# Predictions of a model fitted to DFT (not first-principles results)

Task: estimate the ML-r²SCAN result for a crystalline W3RuN4/HfO2 stack, with 7 O/nm² at the interface (remark: a learned potential made the glass).
Answer: unrelaxed work of separation 3.7 J/m2

Task: estimate the ML-r²SCAN result for Y3Pt on amorphous HfO2 (remark: a learned potential made the glass).
Answer: unrelaxed work of separation 3.6 J/m2

Q: What does ML-r²SCAN give for a Mo3Zr/Al2O3 stack, with 2 O/nm² at the interface (remark: a learned potential made the glass)?
A: The unrelaxed work of separation is 2.6 J/m2.

Task: estimate the ML-r²SCAN result for a Pd3Tl/ZrO2 stack (remark: a learned potential made the glass).
Answer: unrelaxed work of separation 0.7 J/m2

Q: What does ML-r²SCAN give for a crystalline Ta3YN4/Al2O3 stack, with 4.5 O/nm² at the interface (remark: a learned potential made the glass)?
A: The unrelaxed work of separation is 4.1 J/m2.

Q: What does ML-r²SCAN give for a crystalline AuMo/SiO2 stack (remark: a learned potential made the glass)?
A: The unrelaxed work of separation is 0.7 J/m2.

Q: What does ML-r²SCAN give for a crystalline Ta3HfN4/HfSiO4 stack, with 7 O/nm² at the interface (remark: a learned potential made the glass)?
A: The unrelaxed work of separation is 3.1 J/m2.

Q: What does ML-r²SCAN give for a TiSi/Al2O3 stack (remark: a learned potential made the glass)?
A: The unrelaxed work of separation is 1.8 J/m2.

Task: estimate the ML-r²SCAN result for a Tc3Ta/Al2O3 stack (remark: a learned potential made the glass).
Answer: unrelaxed work of separation 2.4 J/m2

Task: estimate the ML-r²SCAN result for a crystalline LaWN2/HfSiO4 stack (remark: a learned potential made the glass).
Answer: unrelaxed work of separation 1.6 J/m2

Q: What does ML-r²SCAN give for an AuTc/HfO2 stack (remark: a learned potential made the glass)?
A: The unrelaxed work of separation is 0.8 J/m2.

Q: What does ML-r²SCAN give for GaAl on amorphous ZrO2 (remark: a learned potential made the glass)?
A: The unrelaxed work of separation is 1.8 J/m2.